## film of Ni$_4$B$_3$ on CdTe(001)
ML-r2SCAN with HSE06 band edges results
remark: this method failed a lab check
electron barrier: 0.42 eV

## film of YCu$_5$ on SiGe(110)
ML-r2SCAN with HSE06 band edges results
remark: this method failed a lab check
electron barrier: 0.56 eV

## film of Yb$_3$Ge$_5$ on GaSb(001)
ML-r2SCAN with HSE06 band edges results
remark: this method failed a lab check
electron barrier: 0.11 eV

## film of YIr$_2$ on InP(001)
ML-r2SCAN with HSE06 band edges results
remark: this method failed a lab check
electron barrier: 0.14 eV

## film of ZrNi on ZnO(10$\bar{1}$0)
ML-r2SCAN with HSE06 band edges results
remark: this method failed a lab check
electron barrier: -0.28 eV

## film of YB$_2$ on CdTe(001)
ML-r2SCAN with HSE06 band edges results
remark: this method failed a lab check
electron barrier: 0.27 eV

## film of ScRu on β-Ga$_2$O$_3$(100)
ML-r2SCAN with HSE06 band edges results
remark: this method failed a lab check
electron barrier: 0.04 eV

## film of LaCu$_2$ on ZnTe(001)
ML-r2SCAN with HSE06 band edges results
remark: this method failed a lab check
electron barrier: 0.63 eV